# ML estimates for known or invented materials (not simulated directly)

1. Na6PaBi3I4O24 (space group R3m): ML-r²SCAN predicted least direct gap 2.28 eV
2. KCu3S2 (space group C2/m): ML-r2SCANh predicted least direct gap 1.41 eV